Values estimated by a neural network for materials that may not exist (not first-principles results):

[ML-r2SCAN] Cu on AlGaN2(10-10): interfacial energy = 2.16 J/m^2
[ML-r2SCAN] ZrH contact on AlGaN2(0001): interfacial energy = -0.88 J/m^2
[ML-r2SCAN] C49-TiSi2 contact on β-Ga2O3(100): interfacial energy = -1.55 J/m^2
[ML-r2SCAN] Ni2Ge contact on AlGaSb2(110): interfacial energy = 0.73 J/m^2
[ML-r2SCAN] VN on InAlP2(001): interfacial energy = 0.74 J/m^2
[ML-r2SCAN] CaSi contact on CdSe(000-1): interfacial energy = -1.77 J/m^2
[ML-r2SCAN] LaH2 contact on Ga2AsP(110): interfacial energy = -0.56 J/m^2
[ML-r2SCAN] Ti5Ge3 contact on CdSe(000-1): interfacial energy = -0.07 J/m^2
[ML-r2SCAN] ReO3 contact on GaAs(110): interfacial energy = -0.93 J/m^2
[ML-r2SCAN] Lu3Si5 on ZnS(110): interfacial energy = -0.49 J/m^2
[ML-r2SCAN] Hf2Pd contact on Ge(001): interfacial energy = 0.27 J/m^2
[ML-r2SCAN] ErSi contact on 6H-SiC(0001): interfacial energy = 2.04 J/m^2
[ML-r2SCAN] PdSi contact on CdTe(110): interfacial energy = 0.69 J/m^2
[ML-r2SCAN] Cr contact on Cd2SeTe(001): interfacial energy = 1.58 J/m^2
[ML-r2SCAN] RuAl contact on 6H-SiC(000-1): interfacial energy = 2.00 J/m^2
[ML-r2SCAN] SnP3 on GaN(10-10): interfacial energy = 1.30 J/m^2
[ML-r2SCAN] Pd contact on AlGaN2(000-1): interfacial energy = 0.59 J/m^2
[ML-r2SCAN] NbMnGe contact on AlN(000-1): interfacial energy = 2.84 J/m^2
[ML-r2SCAN] CoSn2 contact on CdZnTe2(001): interfacial energy = 0.52 J/m^2
[ML-r2SCAN] Hf2Au contact on BeTe(110): interfacial energy = 0.64 J/m^2
[ML-r2SCAN] Eu on diamond(110): interfacial energy = 3.36 J/m^2
[ML-r2SCAN] ZrIr2 on β-Ga2O3(100): interfacial energy = -0.51 J/m^2
[ML-r2SCAN] Sc3RuC4 contact on β-Ga2O3(100): interfacial energy = -3.41 J/m^2
[ML-r2SCAN] TiGe2 contact on AlN(10-10): interfacial energy = 1.93 J/m^2
[ML-r2SCAN] CaAl2 contact on BeTe(110): interfacial energy = -0.43 J/m^2
[ML-r2SCAN] ZrW2 contact on Si(001), with B segregation: interfacial energy = 0.13 J/m^2
[ML-r2SCAN] CuTe contact on AlAs(110): interfacial energy = 0.68 J/m^2
[ML-r2SCAN] Hf3Si2 contact on AlGaAs2(001): interfacial energy = 0.59 J/m^2
[ML-r2SCAN] VPt2 contact on CdSe(10-10): interfacial energy = 1.25 J/m^2
[ML-r2SCAN] ZrZn2 on Ge(111): interfacial energy = 0.20 J/m^2
[ML-r2SCAN] Cu3Se2 contact on InGaP2(001): interfacial energy = 0.23 J/m^2
[ML-r2SCAN] TiS contact on InGaP2(001): interfacial energy = 0.62 J/m^2